1. rubidium thallium silver sulfide Rb3TlAg6S5 (space group P31m), (0001) slab: an ML model of the study of adsorption in HSE06+D4 (starting from r2SCAN+rVV10's structures) E_ads of CO (HSE06+D4) -0.36 eV